Estimates, from a fitted model

Each compound, then its ML-estimated highest Γ-point phonon frequency [cm^-1]
NaSeGeN is 812
KCr(GeO3)2 is 901
AlCr4SiAgS10 is 513
Ni2SbVO7 is 896
SnTeO4 is 802
LiCo6 is 358
PdMgO2 is 630
tetragonal Sr2Ba0.8Mg0.2Si2O7 (No. 113) is 1004
TlSbO4 is 745
SrY2NiO5 (Immm) is 768
CaH2CFO3 is 3265
Sr4Zn9C17 is 1521
BaZn2MoN4 is 878
CsAu0.8Cu0.2C2 is 2043
BaF2CBrO3 is 1484
Ca2Ga2Ir2O9 is 738
NdV5O12 is 950
Na4PPd5O5F9 is 892
Ge2O5Sb2 is 736
CeBr is 121
InCl3 is 309
LiP3 is 550
SiBrP is 583
NaNb(GeO3)3 is 988
K3YbF6 is 449
CrO is 433
Rb3Li2Sc2I11 is 255
Ba3NCl3O3 is 1136
SmMoC2 is 817
LiSmS2 is 308
GdS0.606Cr0.404O0.015 is 286
K2Ho3SbBr2O9 is 722